Calculated results with some random noise added

GaN (gallium nitride), migration of the P interstitial, q = +3 / approximate r2SCAN meta-GGA / barrier to migration along the (0 0 1) plane: 1.13 eV
diamond cubic Si (space group Fd-3m), Al on Si's site next to interstitial Fe / approximate HSE06 hybrid DFT / (0/+1) thermodynamic transition level above the valence band edge: -0.05 eV
alpha-quartz SiO2, Al at the Si position adjacent to Ge at the Si position / approximate HSE06 hybrid DFT / association energy (Al(Si)^• + Ge(Si)^× → (Al(Si)-Ge(Si))^•, > 0 is attractive): 0.02 eV
ZrSiO4 (space group I41/amd), La on Zr's site next to N on O's site / approximate HSE06 hybrid DFT / (-2/-1) thermodynamic transition level above the valence band edge: 3.41 eV
GaAs (gallium arsenide), N at the As position adjacent to a Ga monovacancy / approximate HSE06 hybrid DFT (remark: v_Ga can rearrange into a lower defect) / association energy (Fermi level in the middle of the gap, > 0 is attractive): 0.71 eV
CdTe (cadmium telluride), migration of the S interstitial, q = 0 / approximate r2SCAN meta-GGA (remark: The final single points moved r2SCAN's barrier by +0.14 eV, so it depends on the k-points, or on which electronic state a run finds) / migration barrier in all three dimensions: 0.37 eV
hafnon (HfSiO4), N at the O position adjacent to a H interstitial / approximate HSE06 hybrid DFT (remark: N_O–H_i(+6) may not be converged; the host may rearrange around N_O–H_i(+6); N_O(+5) may not be converged; the host may rearrange around N_O(+5)) / association energy (N(O)^••••• + H(i)^• → (N(O)-H(i))^••••••, > 0 is attractive): -0.95 eV
monoclinic HfO2 (space group P2_1/c), Al at the Hf position adjacent to Ta at the Hf position / approximate HSE06 hybrid DFT / association energy (Al(Hf)′ + Ta(Hf)^× → (Al(Hf)-Ta(Hf))′, > 0 is attractive): -0.5 eV
monoclinic ZrO2, C at the O position adjacent to Ga at the Zr position / approximate HSE06 hybrid DFT (remark: the host may rearrange around C_O–Ga_Zr(+5); C_O–Ga_Zr(+5) may not be converged; C_O(+6) may not be converged) / association energy (C(O)^•••••• + Ga(Zr)′ → (C(O)-Ga(Zr))^•••••, > 0 is attractive): 2.11 eV
beta-Si3N4, C at the Si position adjacent to P at the Si position / approximate HSE06 hybrid DFT (remark: C_Si–P_Si(-5) can rearrange into a lower defect; C_Si–P_Si(-5) has rearranged away from the named sites; the host may rearrange around C_Si–P_Si(-5); C_Si–P_Si(-5) may not be converged; some electrons of C_Si–P_Si(-5) may be the host's own) / (-5/-3) thermodynamic transition level below the conduction band edge: 0.79 eV
rhombohedral LaAlO3 (space group R-3c), Mg on Al's site next to interstitial H / approximate HSE06 hybrid DFT / association energy (Mg(Al)^• + H(i)^• → (Mg(Al)-H(i))^••, > 0 is attractive): 0.24 eV
4H-SiC (space group P6_3mc), P at the Si position adjacent to a N interstitial / approximate HSE06 hybrid DFT (remark: N_i can rearrange into a lower defect) / association energy (P(Si)^• + N(i)′ → (P(Si)-N(i))^×, > 0 is attractive): 0.93 eV
Ge, Si on a lattice site adjacent to a single vacancy / approximate HSE06 hybrid DFT / association energy (Si(Ge)^× + V(Ge)′′′ → (Si(Ge)-V(Ge))′′′, > 0 is attractive): -0.39 eV
ZnO (zinc oxide), F at the O position adjacent to Na at the Zn position / approximate HSE06 hybrid DFT (remark: a level of Na_Zn may be missing) / association energy (Fermi level in the middle of the gap, > 0 is attractive): 0.8 eV
MgO (magnesium oxide), vacancy-assisted diffusion of substitutional C on O sites, q = -2 / approximate r2SCAN meta-GGA / migration barrier in all three dimensions: 4.91 eV
corundum (Al2O3), Cl at the O position adjacent to Zr at the Al position / approximate HSE06 hybrid DFT (remark: Cl_O–Zr_Al(-1) has rearranged away from the named sites; the host may rearrange around Cl_O–Zr_Al(-1)) / (-1/0) thermodynamic transition level above the valence band edge: 7.23 eV